Learned estimates of DFT results for known or invented materials (not calculations)

formula  space group  system  theory  remark  acceptor ionization energy (0/−1) [eV]
Mn2P3O8  P4_332, cubic  Mn antisite on the P site  ML-HSE06 hybrid DFT  further charges may be stable  1.55
Li2CaPbF8 (lithium calcium lead fluoride)  I-4, tetragonal  vacancy on the F sublattice  ML-DD-RSH-CAM  further charges may be stable  7.22
YB3O6  Ibam, orthorhombic  Y-site Cr  ML-r²SCAN with HSE06 band edges  further charges may be stable  3.33
DyOF  R-3m  C on O's site  ML-HSE06 hybrid DFT  further charges may be stable; 4f levels left out  3.53
ScAsO4  Pnc2  N on O's site  ML-r²SCAN with HSE06 band edges  further charges may be stable  2.43
Ge2N3H  P6_3/m, hexagonal  Ge antisite on the H site  ML-DD-RSH-CAM  further charges may be stable  3.96
Cu3VS4 (copper vanadium sulfide)  P-43m, cubic  interstitial vanadium  ML-r²SCAN with HSE06 band edges  further charges may be stable  1.64
AlZnSbTe  R3m, rhombohedral  Al-site Si  ML-HSE06 hybrid DFT  further charges may be stable  1.72
BaHf2O5  C2/m  K on Ba's site  ML-HSE06 hybrid DFT  further charges may be stable  0.67
La3SbO7  Cmcm  N on Sb's site  ML-r2SCAN meta-GGA  further charges may be stable  2.04
CaAlF5 (calcium aluminum fluoride)  C2/c, monoclinic  Al-site Mg  ML-r²SCAN with HSE06 band edges  further charges may be stable  3.22
LiNbO3-type SnMgO3  -  Sn-site Zn  ML-r²SCAN with HSE06 band edges  further charges may be stable  1.56